Estimates from a network trained on simulations for possibly hypothetical materials.

We ran ML-DFT-r2SCAN on Ba2NpS4 (space group Pbam) and found that its phonon contribution to the Helmholtz free energy (T = 1000 K) is -420 meV atom⁻¹.

We ran ML-DFT-r2SCAN on CaCo3O6W (space group R-3c) and found that its phonon contribution to the Helmholtz free energy (T = 1000 K) is -246 meV atom⁻¹.